A fitted model's guesses for possibly hypothetical materials

When the O self-interstitial in Ba2O4Zr (P21/c, no. 14) is calculated with ML-HSE06 (remark: further charges may be stable), the (0/+1) level relative to the valence band maximum is 0.7 eV.
When Li on Mg's site in CaMg3(CO3)4 (R32) is calculated with ML-r2SCAN with HSE06 band edges (remark: further charges may be stable), the (0/+1) level relative to the valence band maximum is 0.7 eV.
When the Si self-interstitial in BaLi2Si (P-43m, no. 215) is calculated with ML-r2SCAN with HSE06 band edges (remark: further charges may be stable), the (0/+1) level relative to the valence band maximum is 0.3 eV.
We ran ML-r2SCAN with HSE06 band edges on interstitial H in AsFSrZn (P4/nmm, no. 129) (remark: further charges may be stable) and found that its (0/+1) level relative to the valence band maximum is 1.0 eV.
When an Ac monovacancy in Ac2BeO4 (P21/c, no. 14) is calculated with ML-HSE06 (remark: further charges may be stable), the (0/+1) level relative to the valence band maximum is 0.9 eV.
When antisite Sn on the Se sublattice in Sc2Se4Sn (Fd-3m, no. 227) is calculated with ML-r2SCAN+rVV10 with HSE06 band edges (remark: further charges may be stable), the (0/+1) level relative to the valence band maximum is 0.3 eV.
We ran ML-HSE06 on Ir incorporated on the Be sublattice in Be4Te5Zn (I-4m2, no. 119) (remark: further charges may be stable) and found that its (0/+1) level relative to the valence band maximum is 0.3 eV.
When Br incorporated on the Se sublattice in PRuSe (P21/c, no. 14) is calculated with ML-r2SCAN with HSE06 band edges (remark: further charges may be stable), the (0/+1) level relative to the valence band maximum is 0.4 eV.
When La on Ba's site in BaMo4O8(PO4)2 (I-42m) is calculated with ML-r2SCAN with HSE06 band edges (remark: further charges may be stable), the (0/+1) level relative to the valence band maximum is 2.0 eV.
When Nb on Mo's site in Sr2NiMoO6 (Fm-3m) is calculated with ML-r2SCAN with HSE06 band edges (remark: further charges may be stable), the (0/+1) level relative to the valence band maximum is 0.6 eV.
When interstitial H in Lu2O2(CN2) (P-3m1) is calculated with ML-r2SCAN with HSE06 band edges (remark: further charges may be stable), the (0/+1) level relative to the valence band maximum is 3.0 eV.
When Ho incorporated on the Zn sublattice in ordered Mg0.75Zn0.25Te (P-43m, no. 215) is calculated with ML-HSE06 (remark: further charges may be stable; 4f levels left out), the (0/+1) level relative to the valence band maximum is 2.7 eV.
We ran ML-HSE06 on Mg incorporated on the Ga sublattice in GaSb (F-43m, no. 216) (remark: further charges may be stable) and found that its (0/+1) level relative to the valence band maximum is 0.0 eV.
When O incorporated on the P sublattice in ordered Al0.5In0.5P (F-43m, no. 216) is calculated with ML-DD-RSH-CAM (remark: further charges may be stable), the (0/+1) level relative to the valence band maximum is 1.3 eV.
We ran ML-HSE06 on the S self-interstitial in GeSSe (P21/c, no. 14) (remark: further charges may be stable) and found that its (0/+1) level relative to the valence band maximum is 0.3 eV.
We ran ML-HSE06 on antisite As on the Ge sublattice in chalcopyrite As2GeMg (remark: further charges may be stable) and found that its (0/+1) level relative to the valence band maximum is 1.1 eV.